# Output of a DFT surrogate for real and hypothetical materials (not first-principles results)

ML-r2SCAN with HSE06 band edges run on stannite CuZn2GaS4, chromium substitutional on zinc, growth conditions giving the lowest defect formation energy (remark: further charges may be stable) finished: midgap formation energy = 0.91 eV
ML-r2SCAN+rVV10 with HSE06 band edges run on Sc3Bi9Sb3AsSe24 in Amm2, no. 38, oxygen substitutional on antimony, growth conditions giving the lowest defect formation energy (remark: further charges may be stable) finished: midgap formation energy = 2.11 eV
an ML model of the study of a defect (r2SCAN, against HSE06's band edges) run on NaLi2AlS3 in Pnma, Sb on S's site (remark: further charges may be stable) finished: E_form (mid-gap Fermi level, growth conditions favoring the defect) = 1.58 eV
ML-r2SCAN with HSE06 band edges run on AgZn3GaS5 in P1, Li on Zn's site, in the growth that favours it most (remark: further charges may be stable) finished: midgap formation energy = -0.14 eV
ML-r2SCAN+rVV10 with HSE06 band edges run on Mg2Cd2TeSe3 in C2, no. 5, praseodymium substitutional on cadmium, growth conditions giving the lowest defect formation energy (remark: further charges may be stable) finished: midgap formation energy = 0.95 eV
an ML model of the study of a defect (r2SCAN, against HSE06's band edges) run on BeSi2CN2 in Cmc21, no. 36, lithium substitutional on beryllium (remark: further charges may be stable) finished: E_form (mid-gap Fermi level, growth conditions favoring the defect) = 1.01 eV
ML-r2SCAN with HSE06 band edges run on Ba3BeO4 in Cm, no. 8, vacancy on the beryllium sublattice, growth conditions giving the lowest defect formation energy (remark: further charges may be stable) finished: midgap formation energy = 0.06 eV
an ML model of the study of a defect (r2SCAN, against HSE06's band edges, with one trapped carrier's self-interaction removed) run on PrSbO3 in Pnma, no. 62, fluorine substitutional on oxygen (remark: further charges may be stable) finished: E_form (mid-gap Fermi level, growth conditions favoring the defect) = 0.77 eV